La₃Y₁₀Si₆Ni₇B₃ (R3̄m), B–Ni exchange defect, charge: 0 by ML-DFT-r2SCAN => close anti-site pair energy 1.33 eV
Sm3DyTh4 (Pmn21), Dy and Sm on each other's sites, charge: 0 by ML-DFT-r2SCAN => close anti-site pair energy -0.17 eV
orthorhombic Ca₂Ge, Ge–Ca exchange defect, charge: 0 by ML-DFT-r2SCAN => close anti-site pair energy 4.61 eV
CaCu₄Al₂ (I4/mmm), Cu–Ca exchange defect, charge: 0 by ML-DFT-r2SCAN => close anti-site pair energy 2.10 eV
ScGeS₃ (Pbam), Ge–Sc exchange defect, charge: 0 by ML-r2SCAN+rVV10 => close anti-site pair energy 1.43 eV
TaRu7 (P-6m2), Ru and Ta on each other's sites, charge: 0 by ML-DFT-r2SCAN => close anti-site pair energy -0.35 eV
NbW5Mo4 (P4/mmm), Nb and W on each other's sites, charge: 0 by ML-DFT-r2SCAN => close anti-site pair energy -0.25 eV
MgMo₂CN₂ (R3̄m), C–Mo exchange defect, charge: 0 by ML-DFT-r2SCAN => close anti-site pair energy 10.26 eV
TlNdAg₂S₃ (Pnma), Ag–Nd exchange defect, charge: 0 by ML-DFT-r2SCAN => close anti-site pair energy 1.48 eV
Ag₃ZnO₂ (P6₃/mmc), Ag–Zn exchange defect, charge: 0 by ML-DFT-r2SCAN => close anti-site pair energy 0.89 eV
Y₃Al₅O₁₂ (Ia3̄d), Al–Y exchange defect, charge: 0 by ML-DFT-r2SCAN => close anti-site pair energy 3.56 eV
RhAl (P6₃/mmc), Rh–Al exchange defect, charge: 0 by ML-DFT-r2SCAN => close anti-site pair energy 3.13 eV
SrLaPd (Pnma), La and Pd on each other's sites, charge: 0 by ML-DFT-r2SCAN => close anti-site pair energy 2.02 eV
Pt₂B (Pnma), B–Pt exchange defect, charge: 0 by ML-DFT-r2SCAN => close anti-site pair energy 3.80 eV
ZrPd₅ (Cmcm), Zr–Pd exchange defect, charge: 0 by ML-DFT-r2SCAN => close anti-site pair energy 1.58 eV
GeO (Pnma), Ge–O exchange defect, charge: 0 by ML-r2SCAN+rVV10 => close anti-site pair energy 4.70 eV
ScMn₆Ge₆ (P6/mmm), Ge–Mn exchange defect, charge: 0 by ML-DFT-r2SCAN => close anti-site pair energy 2.45 eV
V₂FePd₈ (C2/m), iron–vanadium anti-site defect pair, charge: 0 by ML-DFT-r2SCAN => close anti-site pair energy -0.02 eV
Ca₂Mg₅ScZn₅Cu (R3m), Cu–Mg exchange defect, charge: 0 by ML-DFT-r2SCAN => close anti-site pair energy 0.03 eV
Zr₂TiZnC (P4/mmm), Zn–Zr exchange defect, charge: 0 by ML-DFT-r2SCAN => close anti-site pair energy 3.17 eV
Li₃Zn (Cmce), Li–Zn exchange defect, charge: 0 by ML-DFT-r2SCAN => close anti-site pair energy 0.35 eV
Ca2ZnTiO5 (Ima2), O and Ca on each other's sites, charge: 0 by ML-DFT-r2SCAN => close anti-site pair energy 5.90 eV
CeCuS2 (P21/c), Ce and S on each other's sites, charge: 0 by ML-DFT-r2SCAN => close anti-site pair energy 7.42 eV
CaInReO6 (P-31c), Ca and In on each other's sites, charge: 0 by ML-DFT-r2SCAN => close anti-site pair energy 0.91 eV
Sr4FeNi2AgN2 (P4/mmm), Sr and Ni on each other's sites, charge: 0 by ML-DFT-r2SCAN => close anti-site pair energy 3.28 eV
CdAuGa (P6̄2m), Au–Ga exchange defect, charge: 0 by ML-DFT-r2SCAN => close anti-site pair energy 0.34 eV
ZnTa₂O₆ (Pbcn), Ta–Zn exchange defect, charge: 0 by ML-DFT-r2SCAN => close anti-site pair energy 0.96 eV
NbGaSi (Cmcm), Ga and Nb on each other's sites, charge: 0 by ML-DFT-r2SCAN => close anti-site pair energy 3.40 eV
ScPd5Pt6 (Immm), Sc and Pt on each other's sites, charge: 0 by ML-DFT-r2SCAN => close anti-site pair energy 0.83 eV
MoW₁₅ (Cmmm), W–Mo exchange defect, charge: 0 by ML-DFT-r2SCAN => close anti-site pair energy 0.04 eV
Y₂Be₂O₅ (Pna2₁), Be–Y exchange defect, charge: 0 by ML-DFT-r2SCAN => close anti-site pair energy 3.21 eV
TaCoB (Pmmn), B–Ta exchange defect, charge: 0 by ML-DFT-r2SCAN => close anti-site pair energy 6.89 eV